This document contains no calculations or measurements, only machine-learned estimates of what each named method would give. Some random noise has been added.

This section concerns an interstitial Ni atom held at the Se4V cluster in germanium, whose trapping energy (energy released when the neutral cluster binds one more neutral interstitial) in ML-estimated HSE06 is 1.3 eV.
The short answer is that the ML-estimated HSE06 pair dissociation energy (energy needed to split the neutral pair into isolated neutral defects) for an extra Li atom between lattice sites adjacent to substitutional Ti in Si is about 0.3 eV.
Our ML-estimated HSE06 estimate of the defect-defect binding energy for the Ag-on-Si substitution adjacent to a single Na atom replacing Ge in SiGe (F-43m) (remark: all defects neutral) is 1.6 eV.
Here the interstitial detachment energy (cost of moving the added interstitial far from the cluster, all species neutral) for the Al_i defect bound to a single TeV defect in germanium is given by ML-estimated HSE06 as 4.4 eV.
Question: For SiGe (F-43m) with P at a site normally held by Si sitting right next to a single Br atom replacing Ge (remark: all defects neutral), what is the defect-defect binding energy in ML-estimated HSE06? Answer: 1.62 eV.
ML-estimated HSE06 | a single N interstitial and one Al atom in place of a host Ge atom side by side in SiGe, ordered as zinc blende (the real alloy is random) | defect binding energy (pair and separate parts all uncharged, positive means bound) | 1.7 eV
For Ge containing the Mo interstitial and Li on the Ge sublattice as nearest neighbours, the defect binding energy (pair and separate parts all uncharged, positive means bound) expected from ML-estimated HSE06 is about 2.3 eV.
If ML-estimated HSE06 is used for the 1NN complex of Au substituting for Si with Cd occupying one Si site in SiGe, the resulting pair binding strength (energy by which the neutral pair lies below its separate neutral constituents) is 0.74 eV.
For reference, the ML-estimated HSE06 neutral-interstitial binding energy for the Al_i defect bound to a vacant site bordered by three S in substitutional positions in Ge (Fd-3m) is 3.3 eV.
For reference, the ML-estimated HSE06 vacancy-dopant cluster binding energy (amount by which the neutral cluster lies below all its isolated neutral parts) for the P3GaV complex in Ge (Fd-3m) is about 4.5 eV.
